Q: What does ML-HSE06 give for KInB$_{2}$N$_{2}$ (P31m, no. 157)?
A: The predicted band gap is 0.00 eV.

Task: estimate the ML-HSE06 result for SrFeGe4O10 (P4/ncc).
Answer: predicted band gap 2.81 eV

Q: What does ML-HSE06 give for HPOF$_{2}$ (Pbca, no. 61)?
A: The predicted band gap is 8.88 eV.

Q: What does ML-HSE06 give for BeFeSe$_{4}$ (P2$_{1}$/c, no. 14)?
A: The predicted band gap is 1.45 eV.

Task: estimate the ML-HSE06 result for SiSnSbTe$_{6}$AsS$_{6}$ (C2/m, no. 12).
Answer: predicted band gap 0.83 eV

Task: estimate the ML-HSE06 result for Cs$_{2}$Zr(PO$_{4}$)$_{2}$ (P$\bar{3}$, no. 147).
Answer: predicted band gap 6.38 eV

Task: estimate the ML-HSE06 result for CuCoSe$_{4}$ (P2/m, no. 10).
Answer: predicted band gap 0.00 eV

Q: What does ML-HSE06 give for K$_{2}$Li$_{2}$PaNi$_{4}$ (C2/m, no. 12)?
A: The predicted band gap is 0.00 eV.

Q: What does ML-HSE06 give for CaLaMgTaO6 (R3)?
A: The predicted band gap is 5.92 eV.

Task: estimate the ML-HSE06 result for Ca$_{2}$NbPtAu$_{6}$ (C2/m, no. 12).
Answer: predicted band gap 0.00 eV

Task: estimate the ML-HSE06 result for ScTl13SbC16N4Cl8 (P-1).
Answer: predicted band gap 0.40 eV

Task: estimate the ML-HSE06 result for C12H8Cl2N4Ni (P21/c).
Answer: predicted band gap 3.41 eV

Task: estimate the ML-G0W0 with spin-orbit coupling result for GaAlS3 (Cc).
Answer: predicted band gap 4.05 eV

Task: estimate the ML-HSEsol result for K$_{24}$Bi$_{7}$BrCl$_{48}$ (P$\bar{1}$, no. 2).
Answer: predicted band gap 2.58 eV

Q: What does ML-HSE06 give for AgBe3AlO5 (R-3m)?
A: The predicted band gap is 3.68 eV.

Q: What does ML-HSE06 give for KCaGaNF (P4/nmm)?
A: The predicted band gap is 0.00 eV.

Task: estimate the ML-HSE06 result for TlPTeO5 (Cm).
Answer: predicted band gap 4.58 eV

Q: What does ML-HSE06 give for MgTeO$_{4}$ (Pban, no. 50)?
A: The predicted band gap is 3.51 eV.

Q: What does ML-HSE06 give for Ba$_{3}$HfP$_{2}$OsO$_{12}$ (Fm$\bar{3}$m, no. 225)?
A: The predicted band gap is 1.53 eV.

Task: estimate the ML-DD-RSH-CAM with spin-orbit coupling result for Nb$_{3}$Ga$_{2}$BiO$_{12}$ (P$\bar{1}$, no. 2).
Answer: predicted band gap 4.69 eV

Task: estimate the ML-HSE06 result for ZnInSnCl$_{5}$ (C2/c, no. 15).
Answer: predicted band gap 3.80 eV

Task: estimate the ML-HSE06 result for LiLaY2Bi3Rh2 (F-43m).
Answer: predicted band gap 0.00 eV

Task: estimate the ML-HSE06 result for ordered YSb$_{0.5}$P$_{0.5}$ (P4/mmm, no. 123).
Answer: predicted band gap 0.00 eV

Q: What does ML-HSE06 give for HfSiTcAgO$_{8}$ (P2$_{1}$3, no. 198)?
A: The predicted band gap is 3.08 eV.